Estimates, from a fitted model

# ML-estimated bulk modulus B [GPa]; ML-estimated volume per atom [Å³/atom]; ML-estimated total thermal conductivity [W/(m K)]
CoAgSe2 73 18.99 4.44
BiPbSO2F7 33.9 14.55 0.53
ReCsSi4O4 67 17.82 3.60
In2Hf 89 21.8 19.9
CdHfO3 168 12.74 5.3
LiRb4IO6 40.2 17.67 0.77
Nb3Sn0.882Ge0.018 160 18.43 10.6
Cr0.28B1.72O3 106 9.75 7.4
FeO6ReSr2 174 12.33 2.91
GaGeS (P4/nmm, #129) 37.2 21.9 10.5
Hf2Sm2O7 175 13.51 1.96
MgCa3Sb2O9 144 12.01 3.04
W4CeAs12 131 18.26 3.56
Y2SeO6 141 12.53 4.05
Nd3Sc3Mn2O13 171 12.08 2.16
Mn4Ge7 91 14.87 7.9
Ge0.41V0.59 148 14.15 5.1
Sc0.99Zr0.01F3.1 62 16.31 9.0
dimagnesium carbide 98 13.51 20.3
Nb2OS5 44.7 19.26 2.73
NbFeCrIr 244 13.89 10.6
AgLiTe 40.3 22.8 0.92
Ni2Mo3C0.38N0.62 342 12.11 10.8
V5Bi2F21 35.3 13.46 1.59
Bi2Se2O9 67 14.11 1.51
Mg3Bi0.995Sb0.8955Te0.01P0.0995 44.2 26.4 1.16
NiLiI3 17.7 29.2 1.10
Cd2LaCs2Br3Cl6 17.2 32.6 0.420
Au0.12Ru0.88 287 14.04 66
Ca2.91Sr0.09Cr2Si3O12 164 10.83 5.2
CdSi2O12 31.4 15.52 2.17
SrAl2Ge2O8 79 14.34 2.69